According to ML-r²SCAN, orthorhombic La2Au3Sn in Pmm2 has a Drude plasma energy ħΩ_p of 3.6 eV.